crystal, space group, case, functional, remark, result
monoclinic Bi3 Sc1 Se6, P2₁/m, "(101̄)-oriented surface, from the bulk band edges", ML-DFT-HSE06, -, IP 5.04 eV
amorphous In42Zn37B14Mg7 oxide, -, -, ML-DFT-r2SCAN, a learned potential made the glass, low-frequency dielectric constant 13.3
AlP (111)A deposited on ZnPdF₆ (123̄2), -, -, ML-r²SCAN+rVV10 with HSE06 band edges, -, valence band offset ΔEv (positive if lower in ZnPdF₆) 2.37 eV
triclinic In2 S5 Te1, P1̄, -, ML-r²SCAN+rVV10, -, estimated Eg 1.33 eV
rhombohedral Bi1 Sc1 Te3, R3m, antisite Bi on the Te sublattice (BiTe), ML-DFT-HSE06, further charges may be stable, acceptor ionization energy (0/-) 0.00 eV
amorphous Ge₂₃Sb₃Te₃₁Se₄₃ (at.%), -, -, an ML model of a learned potential, -, dens. 4.63 g cm⁻³
amorphous (Al₂O₃)₀.₆₂(Ta₂O₅)₀.₃₈, -, -, ML-r²SCAN+rVV10, a learned potential made the glass, dens. 5.51 g cm⁻³
amorphous Si62Ti28Al10 oxide, -, -, ML-DFT-r2SCAN, a learned potential made the glass, low-frequency dielectric constant 6.39